Learned estimates of DFT results for possibly hypothetical materials:

When the MgxZn1−xO (x = 0.375)/CdxZn1−xO (x = 0.0625) heterojunction, coherently strained to (0001)-oriented GaN is calculated with ML-HSE06 + spin-orbit coupling (remark: this method failed a lab check), the barrier height for holes going from the first layer to the second layer is -0.4 eV. We ran ML-HSE06 + spin-orbit coupling on In0.5Al0.25Ga0.25As/Al0.25Ga0.75As0.6875Sb0.3125 on GaAs(001) (remark: this method failed a lab check) and found that its barrier height for holes going from the first layer to the second layer is -0.3 eV. When the germanium/In0.75Al0.25As0.3125P0.6875 heterojunction, coherently strained to (001)-oriented GaAs is calculated with ML-HSE06 + spin-orbit coupling (remark: this method failed a lab check), the barrier height for holes going from the first layer to the second layer is 0.8 eV. We ran ML-HSE06 + spin-orbit coupling on Al0.5625Ga0.4375As/In0.4375Al0.25Ga0.3125As0.4375P0.5625 on GaAs(001) (remark: this method failed a lab check) and found that its barrier height for holes going from the first layer to the second layer is 0.0 eV. We ran ML-HSE06 + spin-orbit coupling on the InxGa1−xAs (x = 0.4375)/In0.5625Al0.3125Ga0.125P heterojunction, coherently strained to (001)-oriented GaAs (remark: this method failed a lab check) and found that its barrier height for holes going from the first layer to the second layer is 0.8 eV. When the InxGa1−xAs (x = 0.875)/InxGa1−xP (x = 0.6875) heterojunction, coherently strained to (110)-oriented InP is calculated with ML-HSE06 + spin-orbit coupling (remark: this method failed a lab check), the barrier height for holes going from the first layer to the second layer is 0.5 eV. We ran ML-HSE06 + spin-orbit coupling on the Al0.25Ga0.75As0.875P0.125/AlxGa1−xAs (x = 0.6875) heterojunction, coherently strained to (001)-oriented In0.375Al0.625As (remark: this method failed a lab check) and found that its barrier height for holes going from the first layer to the second layer is 0.2 eV. We ran ML-HSE06 + spin-orbit coupling on the AlP1−xSbx (x = 0.8125)/In0.6875Al0.25Ga0.0625As0.6875Sb0.3125 heterojunction, coherently strained to (001)-oriented GaSb (remark: this method failed a lab check) and found that its barrier height for holes going from the first layer to the second layer is -0.1 eV.